Surrogate-model predictions

When orthorhombic OsSb<sub>2</sub>(010) with a cubic Ni<sub>3</sub>Si(100) overlayer is calculated with ML-predicted r2SCAN+rVV10 (remark: this method failed a lab check: work of separation), the work of separation is 2.88 J/m².

We ran ML-predicted r2SCAN+rVV10 on cubic Nb(110) with an orthorhombic Nb<sub>2</sub>B<sub>3</sub>(010) overlayer and found that its work of separation is 4.13 J/m².

We ran ML-predicted r2SCAN+rVV10 on hexagonal YbSi<sub>2</sub>(11-20) with a tetragonal In(110) overlayer and found that its work of separation is 1.09 J/m².

We ran ML-predicted r2SCAN+rVV10 on cubic CaTe(100) with a tetragonal K<sub>2</sub>HgO<sub>2</sub>(001) overlayer and found that its work of separation is 0.22 J/m².